compound & space group & case & theory & remark & result \\
\hline
TiGe$_{4}$Pt$_{4}$Au$_{2}$ & I$\bar{4}$, tetragonal & (211) surface & ML-r2SCAN & - & work function 4.72 eV \\
BW16C7Cl14F2 & P-4 & - & ML-r2SCAN & - & estimated band gap 0.00 eV \\
RaCaBr$_{2}$F$_{2}$ & P4mm, tetragonal & (110) surface & ML-r2SCAN & - & surface energy 0.31 J/m2 \\
KTa$_{0.25}$Nb$_{0.75}$O$_{3}$/Sr$_{0.5}$Ca$_{0.5}$Zr$_{0.5}$Hf$_{0.5}$O$_{3}$ heterojunction on a (001) K$_{0.5}$Na$_{0.5}$TaO$_{3}$ substrate & - & - & an ML model of a dielectric-dependent hybrid+SOC & this method failed a lab check & electron barrier from the first layer into the second 2.84 eV \\
BaSrSn & Pnma & - & ML-r2SCAN & - & electronic permittivity 14.6 \\
Rb$_{7}$GdSb$_{7}$NO$_{25}$ & P3, trigonal & - & ML-r2SCANh & - & electronic permittivity 2.87 \\
amorphous Ga–Si–Sb–Se (9 at.% Ga, 13 at.% Si, 6 at.% Sb and 72 at.% Se) & - & - & ML-r2SCAN+D3 & a learned potential made the glass & estimated gap without tail states 1.58 eV \\
YC$_{6}$N$_{9}$ & P$\bar{4}$m2, tetragonal & - & ML-HSE06 & - & electronic permittivity 2.82 \\
SnSe$_{2}$ monolayer/VN(100) & - & - & ML-r2SCAN+rVV10 & - & unrelaxed work of separation 0.88 J/m² \\
Ti$_{3}$W–a-ZrO$_{2}$ interface & - & - & ML-r2SCAN & a learned potential made the glass & unrelaxed work of separation 4.30 J/m² \\
amorphous SiO$_{2}$–HfO$_{2}$ dielectric stack incorporating a layer of Tb–Li–O with cation fractions of 75% Tb and 25% Li & - & - & ML-r2SCAN & a learned potential made the glass; this method failed a lab check; the HfO2 is largely crystalline & threshold shift -0.589 V \\
Sr8Si4Te7SeS7O & P-1 & - & ML-TASK & - & estimated band gap 2.89 eV \\